Machine-learning estimates, not calculations

## hexagonal zirconium(10-10) deposited on CaCu5-type YCo5(10-10)
surrogate r2SCAN+rVV10 results
separation work: 4.75 J/m²

## R3m GeTe(11-20) on I-42m Cu2ZnGeSe4(101)
surrogate r2SCAN+rVV10 results
separation work: 0.57 J/m²

## cubic NiMnSb(100) deposited on tantalum nitride (11-20) (P-62m)
surrogate r2SCAN+rVV10 results
separation work: 2.6 J/m²

## rhombohedral La4Ti3O12(10-14) deposited on olivine-type beryllium aluminate (101)
surrogate r2SCAN+rVV10 results
separation work: 1.97 J/m²

## tetragonal cobalt distannide (101) deposited on cubic K2Pt(110)
surrogate r2SCAN+rVV10 results
remark: this method failed a lab check: work of separation
separation work: 1.23 J/m²

## I-42d CuGaSe2(101) on Ibam Na3AgO2(110)
surrogate r2SCAN+rVV10 results
separation work: 1.65 J/m²

## P6/mmm HfB2(10-11) on P63/mmc SrCuAs(10-10)
surrogate r2SCAN+rVV10 results
remark: this method failed a lab check: work of separation
separation work: 1.57 J/m²

## orthorhombic silver copper sulfide (010) deposited on cubic germanium(110)
surrogate r2SCAN+rVV10 results
separation work: 1.41 J/m²

## Pm-3m LaPd3(100) on I-4 ZnAl2Te4(100)
surrogate r2SCAN+rVV10 results
remark: this method failed a lab check: work of separation
separation work: 1.75 J/m²

## tetragonal copper tungsten sulfide (001) deposited on orthorhombic antimony trisulfide (100)
surrogate r2SCAN+rVV10 results
separation work: 0.21 J/m²

## P63/mmc Pt2B(10-10) on I41/amd TbPO4(110)
surrogate r2SCAN+rVV10 results
remark: this method failed a lab check: work of separation
separation work: 1.11 J/m²

## hexagonal SrP(10-10) deposited on cubic strontium fluoride (110)
surrogate r2SCAN+rVV10 results
separation work: 0.92 J/m²

## bcc tungsten(111) deposited on rhombohedral nickel chloride (0001)
surrogate r2SCAN+rVV10 results
remark: this method failed a lab check: work of separation
separation work: 0.54 J/m²

## P21212 Pd7Se4(010) on Pm-3m CoAl(111)
surrogate r2SCAN+rVV10 results
separation work: 3.53 J/m²

## F-43m AlAs(110) on I-42d CdSiAs2(110)
surrogate r2SCAN+rVV10 results
separation work: 1.66 J/m²

## orthorhombic chrome carbide (100) deposited on tetragonal barium titanate (100)
surrogate r2SCAN+rVV10 results
remark: this method failed a lab check: work of separation
separation work: 3.05 J/m²

## tetragonal Ta2Se(001) deposited on tetragonal Ti5Si4(001)
surrogate r2SCAN+rVV10 results
separation work: 1.31 J/m²

## Im-3m Cs(100) on P-4m2 AlInAs2(112) [zincblende (110)]
surrogate r2SCAN+rVV10 results
remark: this method failed a lab check: work of separation
separation work: 0.85 J/m²

## titanium disilicide (010) (Fddd) deposited on cubic TaIr3(111)
surrogate r2SCAN+rVV10 results
separation work: 4.47 J/m²

## hexagonal tantalum disilicide (0001) deposited on tetragonal molybdenum disilicide (101)
surrogate r2SCAN+rVV10 results
separation work: 3.33 J/m²

## cubic titanium carbide (100) deposited on tetragonal Sm2O2Te(101)
surrogate r2SCAN+rVV10 results
remark: this method failed a lab check: work of separation
separation work: 0.93 J/m²

## kagome CoSn(0001) deposited on hexagonal YCu5(0001)
surrogate r2SCAN+rVV10 results
separation work: 3.42 J/m²

## L12 VIr3(110) deposited on bcc chromium(110)
surrogate r2SCAN+rVV10 results
separation work: 5.54 J/m²

## trigonal tantalum hemicarbide (0001) deposited on cubic lead selenide (110)
surrogate r2SCAN+rVV10 results
remark: this method failed a lab check: work of separation
separation work: 2.4 J/m²

## cuprite cuprous oxide (110) deposited on monoclinic SrBi2O4(100)
surrogate r2SCAN+rVV10 results
separation work: 0.91 J/m²

## fcc silver(100) deposited on orthorhombic Ba3P4(110)
surrogate r2SCAN+rVV10 results
remark: this method failed a lab check: work of separation
separation work: 0.96 J/m²

## trigonal zirconium ditelluride (0001) deposited on cubic potassium hexachloropalladate(IV) (111)
surrogate r2SCAN+rVV10 results
remark: this method failed a lab check: work of separation
separation work: 0.25 J/m²

## hexagonal tungsten diboride (0001) deposited on hexagonal Zr5Si3(10-10)
surrogate r2SCAN+rVV10 results
separation work: 5.02 J/m²

## cubic titanium nitride (100) deposited on bcc sodium(100)
surrogate r2SCAN+rVV10 results
separation work: 0.56 J/m²

## cubic ScPt(110) deposited on cubic TiIr3(110)
surrogate r2SCAN+rVV10 results
separation work: 4.34 J/m²

## cobalt aluminide (110)/tetragonal zirconia-structured zirconia(101)
surrogate r2SCAN+rVV10 results
remark: this method failed a lab check: a work of adhesion's change between two substrates
ideal work of separation (W_sep): 1.3 J/m²

## tetragonal Zr3Te(110) deposited on tetragonal AlInAs2(100) [zincblende (110)]
surrogate r2SCAN+rVV10 results
remark: this method failed a lab check: work of separation
separation work: 3.09 J/m²